Estimated by a model fitted to DFT

Calculations on a vacancy of Ga next to interstitial Na in wurtzite GaN in P63mc with ML-predicted HSE yield an E_bind for (Va_Ga-Na_i)^0 formed from Va_Ga^- + Na_i^+ (positive if bound) of 1.72 eV.